Approximate values from a learned model for real and hypothetical materials (not simulated directly):

When CdAlSmO4 [No. 4] is calculated with ML-r²SCAN (remark: 4f levels left out), the predicted electronic band gap is 3.13 eV.
When CsCeHgTe3 [No. 63] is calculated with ML-r²SCAN+rVV10, the m_e* is 1.40 mₑ.
We ran ML-r²SCANh on Mg6Ta4V2O21 [No. 227] and found that its predicted electronic band gap is 3.04 eV.
We ran ML-r²SCAN+rVV10 on LiSrYSe3 [No. 12] and found that its m_e* is 0.42 mₑ.
We ran ML-HSE on B16H21AlBrN [P-1] and found that its predicted electronic band gap is 4.61 eV.
When La as a dilute alloying solute in Zr [No. 194] is calculated with ML-r²SCAN, the solution energy E_sol (elemental solute reference) is 0.73 eV.
When amorphous Ba40Mo31Bi29 oxide is calculated with ML-r²SCAN (remark: a learned potential made the glass), the ε_s is 13.8.
We ran ML-r²SCAN+rVV10 on chalcopyrite MgGeP2(101)/hexagonal MoSe2(0001) (remark: this method failed a lab check) and found that its work of separation (WoS) is 0.37 J m-2.
When Pb4Fe3YO4(BO3)4 [P-1] is calculated with ML-r²SCAN+U+rVV10, the B_0 is 79 GPa.
We ran ML-r²SCAN with HSE06 band edges on the GaN(10-10)/YAs interface (remark: this method failed a lab check) and found that its Schottky barrier height for electrons is 1.06 eV.
We ran an ML model of the study of adsorption in HSE06 (starting from r²SCAN's structures) on a (001) slab of Mg4Zr4Ta2W6Sn2C9 [No. 12] and found that its HSE06 ΔE_ads(H) is -0.16 eV.
When Y3Ho3HgTe2 [No. 189] is calculated with ML-r²SCAN, the ω_p is 2.25 eV.